Compound  Symmetry  System  Method  Remark  Result
Rh12Pt6Mo3Ni5Co10(001) surface  Pmm2  -  ML-r2SCAN  -  γ_surf 2.0 J/m^2
single-layer WSi2N4 contacted by Sn(101)  -  -  ML-r2SCAN+rVV10  -  unrelaxed W_sep 0.3 J/m^2
LiTaO3  R-3  Li on Ta's site  ML-r2SCAN with HSE06 band edges  further charges may be stable  (+1/0) level relative to the valence band maximum 1.8 eV
WRh3 on top of Ga2AsSb(001)  -  -  ML-r2SCAN with HSE06 band edges  this method failed a lab check  n-type Schottky barrier height 0.2 eV
amorphous C73Ge16Ir11 oxide  -  -  ML-r2SCAN  a learned potential made the glass  total dielectric constant (electronic + ionic) 5.6
Ca3Si8P14  P21/c  C on P's site, in the growth that favours it most  ML-r2SCAN with HSE06 band edges  further charges may be stable  defect formation energy with EF halfway between the VBM and CBM 1.5 eV
Ni(La) alloy at 550 K  -  -  ML-r2SCAN  -  free energy change per solute atom on segregation from the bulk to grain boundaries -2.2 eV
LiAgIn2Te4  P2221  -  ML-r2SCAN+rVV10  -  predicted bandgap 1.1 eV
GaCd2AgTe4(101) surface  I-42m  from the bulk band edges  ML-r2SCAN+rVV10  -  ionization potential (IP) 5.3 eV
TaBa2O3N  Cmcm  -  ML-HSE06  -  ion-clamped dielectric constant 5.0
Ni3La2As4(113) surface  P-4m2  -  ML-r2SCAN  -  γ_surf 1.0 J/m^2
P-3m1 MgCl2(0001) on P4mm BaTiO3(100)  -  -  ML-r2SCAN+rVV10  this method failed a lab check  work of separation (WoS) 0.3 J/m^2
CaIr2P4  I4/mmm  (321) surface  ML-r2SCAN  -  WF 4.2 eV
Na2Rb2SeS  P4mm  -  ML-r2SCAN+rVV10  -  CBM effective mass 0.3 m0
non-crystalline ITO (Sn:In = 82:18)  -  -  ML-r2SCAN with HSE06's shift  a learned potential made the glass; this method failed a lab check  predicted Tauc gap 2.1 eV
Y2SrSb2  I4/mmm  -  ML-LDA  -  enthalpy of formation -1.0 eV per atom
VAu2PtO6  Pnn2  -  ML-r2SCAN+U  -  enthalpy of formation -1.0 eV per atom
AlZn11Y  Imm2  -  ML-r2SCAN  -  electrical resistivity at 300 K 13 micro-ohm cm
calcium oxide (CaO)  P6_3/mmc  interstitial oxygen, in the growth that favours it most  ML-r2SCAN with HSE06 band edges  further charges may be stable  defect formation energy with EF halfway between the VBM and CBM 1.9 eV
AuY6Te5  P-3m1  -  ML-r2SCAN+rVV10  -  enthalpy of formation -1.5 eV per atom
Cmc21 Al4CO4(010) on Fm-3m K2SnCl6(110)  -  -  ML-r2SCAN+rVV10 with HSE06 band edges  -  VBO (film − the substrate) 1.0 eV
NiLiP  P4/nmm  -  ML-HSE06  -  predicted bandgap 0.0 eV
Ba0.5Pb0.5HfO3/Ba0.5Pb0.5Hf0.5Ti0.5O3 heterojunction, strained to KTaO3 (001)  -  -  an ML model of a dielectric-dependent hybrid + SOC  this method failed a lab check  CBO (second layer − the first layer) -0.2 eV
amorphous Na68Sn32 oxide  -  -  ML-r2SCAN+rVV10  a learned potential made the glass  Young's modulus 57 GPa